# Surrogate-model predictions for real and hypothetical materials

[ML-r2SCAN] Ca3Hf2O7 (001) surface [Ccce]: surface energy = 1.23 J/m2
[ML-r2SCAN] K2UAs2O9 (110) surface [Pmmn]: surface energy = 0.41 J/m2
[ML-r2SCAN] LaCuSi [P63/mmc], (0001) surface: surface energy = 1.44 J/m2
[ML-r2SCAN] Fe13Sn3 (100) surface [Pm-3m]: surface energy = 1.60 J/m2
[ML-r2SCAN] Ca4YIn3O10 (100) surface [P2_1/c]: surface energy = 1.10 J/m2
[ML-r2SCAN+rVV10] Be2B2O5 [Cm], (31-1) surface: surface energy = 1.19 J/m2
[ML-r2SCAN] MgFeRu2C (102) surface [P4/mmm]: surface energy = 2.19 J/m2
[ML-r2SCAN] Ga11Al12Sb2As23 [P3m1], (11-20) surface: surface energy = 0.74 J/m2